Estimates, from a fitted model

compound | ML-estimated band gap [eV]
Ga0.878In0.122As0.1Sb0.9, 0.59
AlP3N3Br3I6, 2.55
Sc3Ta7Zn2O24, 4.40
Na0.8K0.2Br, 6.84
K2AgSbSe4, 1.61
PbI4, 1.64
CoAg2HgSeI4, 2.06
CaPr4Ni2O9, 3.03
Tl2HgSnS4, 1.80
MoS1.92Te0.08, 1.74
Ni0.98Fe0.02O, 3.73
Ba2CuMoO6, 2.03
Ag3La0.99Ce0.01P2O8, 3.71
Zn0.0075Cd0.7425Ga2.1Ag0.2Te4, 1.28
GdBi2S4Br, 1.40
Er2In2As2S11, 2.11
Ba2Al2CaP4, 1.54
CsPbBr1.05Cl1.95, 2.70
TeNCl [P4/nmm, #129], 2.59
Ti0.87Co0.13O2 [P42/mnm, #136], 2.59
Tl9Bi0.9Sb0.1Te6, 0.29
NaInO1.59Se0.41 [R-3m, #166], 2.90
Tl2C3O9, 3.51
CuGa0.74In0.26S2, 2.09
BaYCuS3, 2.41
MgNd2PtO6, 2.49
Cd4P3, 0.65
Pb0.98Ag0.02Se, 0.25
AgB3P2S10, 2.77
SrGeSF, 1.47
BiOBr0.3I0.7, 1.80
CuNi0.98Mn0.02O2, 1.87